Predictions of a model fitted to DFT for real and hypothetical materials.

Al4InLiS8 (F-43m) by ML-r2SCAN (remark: without LO-TO splitting) -> top zone-centre optical mode 451 cm^-1
amorphous aluminum silicon tantalum oxynitride (Al0.62Si0.29Ta0.09O1.394N0.227) by ML-r2SCAN (remark: a learned potential made the glass) -> ΔE_form -2.74 eV/atom
trigonal GeO2 (10-10)/rhombohedral PrAlO3 (0001) interface by ML-r2SCAN+rVV10 (remark: this method failed a lab check) -> separation work 2.54 J/m^2
Rh3PtIrZn7 (Pm), neutral Pt-site vacancy, Pt-rich by ML-r2SCAN -> formation energy 1.68 eV